Compound	Symmetry	Case	Method	Formation energy [eV]
Ba24Sr7PrO32	R3m	neutral O vacancy, O-rich	ML-r²SCAN	6.18
Na3La2Bi3	Cmcm	neutral vacancy on the bismuth sublattice, Bi-rich growth conditions	ML-r²SCAN	3.06
La4PtTe	Pnma	neutral vacancy on the platinum sublattice, Pt-rich growth conditions	ML-r²SCAN	3.43
BiMn2Al2B	P4/mmm	neutral vacancy on the aluminum sublattice, Al-rich growth conditions	ML-r²SCAN	1.20
Ni5B3	P6_3/mcm	neutral vacancy on the nickel sublattice, Ni-rich growth conditions	ML-r²SCAN	1.26
La3Ag4Zn4	Immm	neutral La vacancy, La-rich	ML-r²SCAN	2.84
SbO(AsO4)	Cc	neutral O vacancy, O-rich	ML-r²SCAN	2.14
LiTaS3	Cmcm	neutral vacancy on the lithium sublattice, Li-rich growth conditions	ML-r²SCAN	2.85
Sr3Co2O6	I4/mmm	neutral O vacancy, O-rich	ML-r²SCAN	2.18
La3YNi4	Pmm2	neutral vacancy on the lanthanum sublattice, La-rich growth conditions	ML-r²SCAN	2.44
LaY3LuN5	C2/m	neutral vacancy on the nitrogen sublattice, N-rich growth conditions	ML-r²SCAN	2.56
Cs2Mn7FeS16	R-3m	neutral vacancy on the cesium sublattice, Cs-rich growth conditions	ML-r²SCAN	3.62
Zr3Ta2AlC	Fd-3m	neutral C vacancy, C-rich	ML-r²SCAN	2.60
ScNi2O	Fm-3m	neutral Ni vacancy, Ni-rich	ML-r²SCAN	-0.54
Ti4Nb3Pd	Pmmm	neutral vacancy on the titanium sublattice, Ti-rich growth conditions	ML-r²SCAN	2.21
NbRhZn	P6_3/mmc	neutral vacancy on the zinc sublattice, Zn-rich growth conditions	ML-r²SCAN	1.84